Machine-learning estimates, not calculations

* hafnon (hafnium orthosilicate), Nb_{Hf}-Mg_{Si} pair: ML-HSE06 complex binding energy (E_F at the VBM, positive = bound) 0.03 eV
* monoclinic hafnium dioxide, Cu_{i}-Be_{Hf} pair: ML-predicted HSE06 complex binding energy (neutral defects, positive = bound) 7.19 eV
* zinc(II) oxide [P6_3mc, No. 186], diffusion of Zn-site Ge via Zn vacancies, wurtzite, doubly negative: ML-predicted r²SCAN migration barrier 1.49 eV
* zinc-blende ZnS, P_{Zn}-Al_{Zn} pair: ML-HSE06 complex binding energy (E_F at the VBM, positive = bound) -0.24 eV
* 4H-carborundum [P6_3mc, No. 186], Ti_{Si}-Cl_{Si} pair: estimated HSE06 complex binding energy ((Cl_{Si}–Ti_{Si})^0 formed from Cl_{Si}^0 + Ti_{Si}^0, positive = bound) 0.55 eV
* α-aluminium oxide, Hf_{Al}-Ba_{Al} pair: ML-HSE06 (remark: shallow levels aren't counted) acceptor level (0/-) above E_v 7.21 eV
* zircon (ZrSiO4), Re_{Zr}-In_{Si} pair: ML-estimated HSE06 complex binding energy (E_F at midgap, positive = bound) 0.58 eV
* wurtzite GaN [P63mc], interstitial Ga next to interstitial H: estimated HSE06 complex binding energy (neutral defects, positive = bound) 2.5 eV
* Au [Fm-3m], As migration by the vacancy mechanism, fcc, on Au's site, paired with a vacancy of Au: ML-estimated r²SCAN migration barrier 0.32 eV
* cubic scandium(III) oxide, Cd_{Sc}-C_{O} pair: ML-estimated HSE06 complex binding energy ((C_{O}–Cd_{Sc})^- formed from C_{O}^0 + Cd_{Sc}^-, positive = bound) 0.52 eV
* monoclinic zirconium oxide, Li_{i}-Al_{Zr} pair: ML-HSE06 complex binding energy ((Al_{Zr}–Li_{i})^0 formed from Al_{Zr}^- + Li_{i}^+, positive = bound) 1 eV
* cubic indium sesquioxide, Fe_{i}-Cr_{i} pair: ML-estimated HSE06 complex binding energy (neutral defects, positive = bound) 0.53 eV